ML estimates for materials that may not exist

With ML-r²SCAN, we obtain for SnIrHf (P6̄2m, hexagonal) a bulk modulus of 179 GPa.
Calculations on MgNiPd5RuRh10 (P4/mmm) with ML-r²SCAN yield a bulk modulus of 223 GPa.
With ML-r²SCAN, we obtain for Er₃YS₆ (P2₁/m, monoclinic) a bulk modulus of 82 GPa.
With ML-r²SCAN+rVV10, we obtain for Zn3Ga20AlO32 (P-43m) a bulk modulus of 191 GPa.